At the ML-r2SCAN with HSE06's shift level, a-Ga34.4La10.9O28.5N26.3 (remark: a learned potential made the glass; this method failed a lab check) shows an estimated Tauc gap of 3.04 eV. At the ML-r2SCAN with HSE06's shift level, a-Ta-Zr-O (cation ratio Ta:Zr = 66:34) (remark: a learned potential made the glass; this method failed a lab check) shows an estimated Tauc gap of 4.73 eV. At the ML-r2SCAN with HSE06's shift level, a-B-Si-Ta-O (cation ratio B:Si:Ta = 67:18:15) (remark: a learned potential made the glass; this method failed a lab check) shows an estimated Tauc gap of 5.56 eV. According to ML-r2SCAN with HSE06's shift, a-(Hf0.44Ge0.29Ti0.27)O2 (remark: a learned potential made the glass; this method failed a lab check) has an estimated Tauc gap of 4.41 eV. According to ML-r2SCAN with HSE06's shift, amorphous Ge16Sn20Se64 (remark: a learned potential made the glass; this method failed a lab check) has an estimated Tauc gap of 1.20 eV. At the ML-r2SCAN with HSE06's shift level, a-Hf20.3Al9.2Ge8.8O40.7N21 (remark: a learned potential made the glass; this method failed a lab check) shows an estimated Tauc gap of 3.81 eV. According to ML-r2SCAN with HSE06's shift, a-Y-Al-Sr-O (cation ratio Y:Al:Sr = 40:38:22) (remark: a learned potential made the glass; this method failed a lab check) has an estimated Tauc gap of 5.29 eV. At the ML-r2SCAN with HSE06's shift level, amorphous germanium-antimony-selenium-sulfur (23 at.% Ge, 33 at.% Sb, 22 at.% Se and 22 at.% S) (remark: a learned potential made the glass; this method failed a lab check) shows an estimated Tauc gap of 0.73 eV. According to ML-r2SCAN with HSE06's shift, a-Ti-Bi-O (cation ratio Ti:Bi = 59:41) (remark: a learned potential made the glass; this method failed a lab check) has an estimated Tauc gap of 3.64 eV. At the ML-r2SCAN with HSE06's shift level, amorphous Si73Fe20Y7 oxynitride with 46% N (remark: a learned potential made the glass; this method failed a lab check) shows an estimated Tauc gap of 3.97 eV. According to ML-r2SCAN with HSE06's shift, a-Ta-Pb-O (cation ratio Ta:Pb = 72:28) (remark: a learned potential made the glass; this method failed a lab check) has an estimated Tauc gap of 4.27 eV. At the ML-r2SCAN with HSE06's shift level, amorphous W-doped Al2O3 (19 cation % W) (remark: a learned potential made the glass; this method failed a lab check) shows an estimated Tauc gap of 4.34 eV. At the ML-r2SCAN with HSE06's shift level, a-Si-Zr-B-O (cation ratio Si:Zr:B = 46:27:27) (remark: a learned potential made the glass; this method failed a lab check) shows an estimated Tauc gap of 5.84 eV. At the ML-r2SCAN with HSE06's shift level, a-Zr-Ba-Al-O (cation ratio Zr:Ba:Al = 72:21:7) (remark: a learned potential made the glass; this method failed a lab check) shows an estimated Tauc gap of 5.26 eV. According to ML-r2SCAN with HSE06's shift, a-(B0.84Al0.16)2O3 (remark: a learned potential made the glass; this method failed a lab check) has an estimated Tauc gap of 7.61 eV. According to ML-r2SCAN with HSE06's shift, a-Al-Si-Hf-La-O (cation ratio Al:Si:Hf:La = 31:29:25:15) (remark: a learned potential made the glass; this method failed a lab check) has an estimated Tauc gap of 6.14 eV.